72.6SiO$_{2}$-20.4La$_{2}$O$_{3}$-7Al$_{2}$O$_{3}$ glass (mol%) | an ML model of a learned potential | density 3.73 g/cm³
46Al$_{2}$O$_{3}$-30.7ZrO$_{2}$-23.4HfO$_{2}$ glass (mol%) | ML-r2SCAN with HSE06's shift (remark: a learned potential made the glass; this method failed a lab check) | predicted Tauc gap 5.56 eV
tetragonal Pt$_{5}$InSb [#123] | ML-r²SCAN | shear modulus 64 GPa
orthorhombic ZnZrN$_{2}$ (110) [#33] | ML-r2SCAN+rVV10 | ionization potential 4.33 eV
monoclinic YO(OH) [#11], (001) slab, from the bulk band edges | ML-HSE | ionization potential 5.47 eV
Mg9Cr2Fe4Bi9 [I4/mmm] | ML-r²SCAN | plasma frequency 2.69 eV
monoclinic BiCd$_{2}$Cl$_{7}$ [#4] | ML-r²SCAN | predicted band gap 3.88 eV
monoclinic C$_{10}$H$_{2}$N$_{4}$O$_{8}$Cd$_{3}$ [#15] | ML-r2SCAN+rVV10 | hole mass 8.0 m_e
tetragonal ZrPdPt$_{2}$ [#123] | ML-r²SCAN | mean linear thermal expansion at 300 K 9.1 ppm/K
crystalline NbZrC$_{2}$ on an amorphous HfSiO$_{4}$ substrate | ML-r²SCAN (remark: a learned potential made the glass) | unrelaxed work of separation 1.18 J/m²
monoclinic NbVGa$_{2}$O$_{8}$ [#10] | ML-r2SCAN+U (remark: without LO-TO splitting) | highest zone-center phonon frequency 871 cm⁻¹
monolayer GaTe on W(110) | ML-r2SCAN+rVV10 with HSE06 band edges (remark: this method failed a lab check) | electron barrier 0.71 eV
PbTi0.25Ge0.75O3/La0.5Y0.5Al0.25Sc0.75O3 on PbTiO3(001) | an ML model of a dielectric-dependent hybrid+SOC (remark: this method failed a lab check) | hole barrier from the first layer into the second 0.84 eV
triclinic NaNpH$_{2}$Cl$_{8}$ [#2] | ML-r2SCAN+rVV10 and HSE06 | electronic permittivity 2.92
crystalline V3MoC4 on amorphous ZrO2 | ML-r²SCAN (remark: a learned potential made the glass; this method failed a lab check) | effective work function 4.26 eV
β-AlGaO$_{3}$/β-Al$_{x}$In$_{1-x}$GaO$_{3}$ (x = 0.5) interface on β-Ga$_{2}$O$_{3}$(010) | an ML model of a dielectric-dependent hybrid+SOC (remark: this method failed a lab check) | hole barrier from the first layer into the second -0.22 eV
tetragonal Rb$_{2}$(SH)(SeH) [#84], (120) slab | ML-r2SCAN+rVV10 | surface energy 0.26 J/m²
monolayer MoSSe (Se side down) on Cu3Au(111) | ML-r2SCAN+rVV10 with HSE06 band edges (remark: this method failed a lab check) | electron barrier 0.76 eV
Mn4Co2Se3O15 [Pnma] | ML-r2SCAN+U | mean electron effective mass 1.22 electron masses
As$_{29}$Ge$_{20}$S$_{51}$ glass | ML-r2SCAN+rVV10 (remark: a learned potential made the glass) | density 3.29 g/cm³
triclinic La$_{4}$Y$_{4}$GaGe$_{3}$Se$_{4}$ [#1] | ML-r2SCAN+rVV10 | formation energy -1.61 eV per atom
2L-NiTe | ML-r2SCAN+rVV10 (remark: this method failed a lab check) | work of separation 0.607 J/m²
Dy2Tc2O7 [Fd-3m] | ML-r²SCAN (remark: without LO-TO splitting) | highest zone-center phonon frequency 749 cm⁻¹
orthorhombic Y$_{2}$CdS$_{4}$ (010) [#62] | ML-r2SCAN+rVV10 | surface energy 0.85 J/m²
hexagonal CaCuIn [#189], neutral indium vacancy, In-rich | ML-r²SCAN | formation energy 1.57 eV
CaTc on an amorphous ZrO$_{2}$ substrate | ML-r²SCAN (remark: a learned potential made the glass) | unrelaxed work of separation 3.05 J/m²
monoclinic Fe$_{7}$Co$_{4}$Cu [#12] | ML-r²SCAN | bulk modulus 192 GPa
hexagonal Zn$_{5}$Cr$_{8}$InW [#187] | ML-r²SCAN | shear modulus 60 GPa
triclinic Zr$_{18}$H$_{30}$CdI$_{4}$O$_{6}$S$_{2}$ [#2] | ML-r2SCAN+rVV10 | shear modulus 26.5 GPa
monoclinic YNi$_{5}$P$_{2}$ [#13] | ML-r²SCAN | formation energy -0.75 eV per atom
cubic CdZn$_{3}$S$_{4}$ [#215], lithium replacing cadmium, in the growth that favours it most | ML-r2SCAN+rVV10 with HSE06 band edges (remark: further charges may be stable) | formation energy with Fermi level in mid gap -0.05 eV
tetragonal CrNb$_{12}$O$_{9}$ (112) [#107] | ML-r²SCAN | work function 3.70 eV